Estimates from a network trained on simulations for known or invented materials.

At the ML-DD-RSH-CAM level, a phosphorus monovacancy (VP) in ordered SrGe0.5Si0.5P2 (I-4, no. 82) (remark: further charges may be stable) shows a transition level ε(0/+) measured from the VBM of 1.00 eV.

According to ML-r2SCAN meta-GGA, Na3BO3 (Cmcm) has a mh of 4.9 m0.

At the ML-r2SCAN meta-GGA level, BeGeNa2Se4 (I-4, no. 82) (T = 300 K) shows a kL (no isotope scattering) of 0.95 W/mK.

According to ML-r2SCAN meta-GGA, amorphous 62.7HfO2·20.5Al2O3·16.9SiO2 (remark: a learned potential made the glass) has a low-frequency dielectric constant of 13.0.

At the ML-r2SCAN with hybrid band edges level, La0.7Ti0.3O1.65 deposited on Si (remark: a learned potential made the glass; this method failed a lab check) shows a CBO (La0.7Ti0.3O1.65 − Si) of 1.70 eV.

At the ML-r2SCAN meta-GGA level, S7ScSe6Ti2Y4 (Cm, no. 8) shows a predicted bandgap energy of 0.00 eV.

According to ML-r2SCAN meta-GGA, PtSc on amorphous SiO2 (remark: a learned potential made the glass; this method failed a lab check) has an EWF of 3.46 eV.

At the ML-HSE06 + SOC level, the AlGaAs (Al content 93.75%)/ZnS0.5625Se0.1875Te0.25 interface grown on GaAs(110) (remark: this method failed a lab check) shows a CBO (ZnS0.5625Se0.1875Te0.25 − Al0.9375Ga0.0625As) of -0.15 eV.

At the ML-HSE06 hybrid DFT level, Cr on Zn's site in Cd2ZnSe2Te (Cmc21) (remark: further charges may be stable) shows a transition level ε(−/0) measured from the VBM of 1.65 eV.

At the ML-RPBE level, the (100) surface of V3W2 (P42/mnm) shows an adsorption energy of atomic chlorine at the GGA-RPBE level of -2.27 eV.

According to ML-r2SCAN meta-GGA, Co2Zn3Zr3 (Cmcm, no. 63) has an enthalpy of formation of -0.21 eV per atom.

At the ML-r2SCAN meta-GGA level, the largely disordered CuTi/HfO2 interface, interfacial oxygen 7 nm⁻² (remark: a learned potential made the glass) shows an unrelaxed W_sep of 3.83 J/m2.